About these data: all values are estimated by a machine-learned model of the named method and are neither calculated nor measured. Some random noise has been added.

The ML-predicted DFT-r2SCAN data give the interfacial segregation energy for the Cu interstitial in the interfacial region of K/SiGe(110) (remark: an idealized interface) as -1.44 eV.
In the case of the amorphous SiO2/Si(001) interface with N at a site normally held by Si (remark: an idealized interface; a learned potential made the glass), the segregation energy (best interface site versus semiconductor bulk, negative values favour pile-up) from ML-predicted DFT-r2SCAN is -2.25 eV.
System: a substitutional Bi atom at the interface that Si(001) forms with ErAs (remark: an idealized interface); functional: ML-predicted DFT-r2SCAN; segregation energy (best interface site versus semiconductor bulk, negative values favour pile-up): -2.12 eV.
[ML-predicted DFT-r2SCAN] The dopant segregation energy for In on a host lattice site sitting between the TaSi2 film and the Ge(110) surface (remark: an idealized interface) is -0.8 eV.
ML-predicted DFT-r2SCAN puts the bulk-to-interface segregation energy for the TiAl2/Si(111) interface with a single As atom replacing Si (remark: an idealized interface) at -0.8 eV.
For an interface between Bi and Si(111) containing the Ag_i defect (remark: an idealized interface), the interface segregation energy (lowest-energy interface site minus semiconductor bulk site) expected from ML-predicted DFT-r2SCAN is -2.0 eV.
When the amorphous Y0.6B0.4O1.5/Si(001) heterointerface hosting one Al atom in an interstitial position (remark: an idealized interface; a learned potential made the glass) is treated with ML-predicted DFT-r2SCAN, the best-site segregation energy (interface minus semiconductor interior) is about -1.4 eV.
Based on ML-predicted DFT-r2SCAN, the interface segregation energy (lowest-energy interface site minus semiconductor bulk site) for the Ta interstitial at the buried interface of Hf2Si-covered SiGe(001) (remark: an idealized interface) is estimated at -2.76 eV.
When substitutional S on the Ge site in the interfacial region of LaS/Ge(001) (remark: an idealized interface) is treated with ML-predicted DFT-r2SCAN, the interface segregation energy (lowest-energy interface site minus semiconductor bulk site) is -2.31 eV.
System: substitutional Ga on the Si site at the plane of contact between amorphous Al0.6Ti0.4O1.7 and Si(001) (remark: an idealized interface; a learned potential made the glass); functional: ML-predicted DFT-r2SCAN; solute segregation energy (energy with the dopant at its preferred interface site less that with it in the semiconductor): 0.5 eV.
Q: What is the ML-predicted DFT-r2SCAN interface segregation energy (referenced to the dopant inside the semiconductor, negative if the best interface site attracts it) for a single F interstitial in the interfacial region of Zr2Si/Ge(111) (remark: an idealized interface)? A: -2.59 eV.
In this work, the solute segregation energy (energy with the dopant at its preferred interface site less that with it in the semiconductor) for an interstitial O atom at the interface of SiGe(001) with an overlayer of Ca5Ge3 (remark: an idealized interface) at the ML-predicted DFT-r2SCAN level is -2.3 eV.
